Machine-learning estimates, not calculations

{"formula": "I4/mcm Ta2Ni(110) on Pm-3m FeCo(110)", "xc": "ML-estimated r²SCAN+rVV10", "interface separation energy [J/m^2]": 5.06}
{"formula": "tetragonal YSi2(001) deposited on monoclinic CuAl(10-1)", "xc": "ML-estimated r²SCAN+rVV10", "interface separation energy [J/m^2]": 2.24}